Estimates, from a fitted model

For each compound: ML-estimated formation enthalpy [eV/atom]; ML-estimated thermal conductivity [W/(m K)]; ML-estimated average atomic volume [Å^3]
P1 S5 is -0.17 2.5 25.4
KCl·H2O (Pnma) is -1.50 1.4 16.44
Al6 Ca4 O16 Se1 is -3.16 3.5 14.75
Pd16 Se7 is -0.24 3.2 16.38
Ca3 S2 Se5 Zn4 is -1.48 1.6 23.1
Br10 I9 P5 is -0.28 0.8 36.8
B2 Pt3 is -0.20 26 11.89
HfAl0.7Zn2.3 is -0.36 30 16.43
Al2 Co1 Zr6 is -0.39 12 20.3
Ti2Zn is -0.16 20 16.27
AgS0.1Se0.9F5 (Cc) is -1.59 0.37 14.88
Cl8 H4 K2 Re1 Tb2 is -1.73 0.8 22.1
Ni4Bi3 is -0.03 11 17.81
I3 K2 Tl1 is -1.29 0.48 42.4
Fe1 In2 Ni1 is -0.10 16 16.46
La1 Mg11 is -0.06 31 24.8
F1 Pb2 is -1.04 21 23.9
Cu11 Na3 Sb9 is -0.14 23 20.2
Ca5 Cu4 is -0.11 51 26.3
Cd1 S3 Sr2 (Pnma, #62) is -1.86 1.6 25.2
F1 O1 Sm1 is -4.18 4.9 14.15
As1 H3 is 0.13 5.4 14.81
In1 Se8 Ta6 is -0.79 1.7 20.9
Mn1 P2 S6 is -0.50 4.3 21.9
Ge27 Tb9 Ti7 is -0.70 14 18.80
NdGa2Co (Cmcm) is -0.58 7.8 18.69
As1 O3 Sm3 is -3.17 2.1 18.56
Cr1 Hg1 O2 (R-3m, #166) is -1.63 18 12.98
Al4 Ni1 Tm1 (Cmcm, #63) is -0.55 35 16.99
Rh7C3 is 0.01 18 11.67
Ge2 S3 is -0.42 3.0 23.3
Na0.57Li0.03CoO2 is -1.45 5.9 10.73